cubic ZrOS (No. 198) / ML-r2SCAN meta-GGA / static permittivity: 17.3
rhombohedral Nb2P4O15 (No. 146), (11-20) face / ML-r2SCAN meta-GGA / surface energy: 1.03 J/m2
Al3Sc(111) on ZrO2(001) (tetragonal zirconia structure) / ML-r²SCAN+rVV10 with HSE06 band edges / electron barrier: 0.97 eV
Bi (0001)/1L arsenene junction / ML-r²SCAN+rVV10 with HSE06 band edges (remark: this method failed a lab check) / electron barrier: 0.52 eV